CaTi5Ag2Pd7Ru (P4/mmm)
functional: ML-DFT-r2SCAN
lowest of the three principal unscreened plasma energies: 2.26 eV

calcium palladium germanide CaPd3Ge2 (P6/mmm)
functional: ML-DFT-r2SCAN
lowest of the three principal unscreened plasma energies: 3.91 eV

SiSn15 (P-6m2)
functional: ML-DFT-r2SCAN
lowest of the three principal unscreened plasma energies: 3.75 eV

intermetallic InCu6Ni2Pt3 (P4/mmm)
functional: ML-DFT-r2SCAN
lowest of the three principal unscreened plasma energies: 4.78 eV